Output of a DFT surrogate for real and hypothetical materials:

Crystal; Symmetry; Functional; me* along c [m0]
CaO9Pt3Sr2; I4/mmm, no. 139; ML-r2SCAN meta-GGA; 2.60
ordered Hg0.5Cd0.5S; P-4m2, no. 115; ML-r2SCAN meta-GGA; 0.093
Sc3Si2Sb3PtO18; P-1; ML-r2SCAN meta-GGA; 3.3
Cd6CsTe8Tl3; P-3m1, no. 164; ML-r²SCAN+rVV10; 0.60
Ba15H22C14N12O14; Fmmm, no. 69; ML-r²SCAN+rVV10; 2.24
CoCr3O12Rh; P-1, no. 2; ML-r2SCAN meta-GGA; 5.6
BaEr2CdO5; Pnma; ML-r2SCAN meta-GGA; 0.51
MnGa3; P42/mnm; ML-r2SCAN meta-GGA; 0.75
Ca4In3I15Br2; I4/m; ML-r²SCAN+rVV10; 0.68
Ra3V2O8; P-1; ML-r²SCAN+U; 4.7
B6FeO18ScSr6; R-3, no. 148; ML-r2SCAN meta-GGA; 27.5
Ge3O12SiSn2; Cmm2, no. 35; ML-r2SCAN meta-GGA; 0.272
Ca6N3HBr2; P-3m1; ML-r2SCAN meta-GGA; 1.41
N4Na2PaPu; I-4m2, no. 119; ML-r2SCAN meta-GGA; 13.7
LaMg2N4Ta; Pmn2_1, no. 31; ML-r2SCAN meta-GGA; 0.65
NH4As4F13; I-4; ML-r2SCAN meta-GGA; 3.0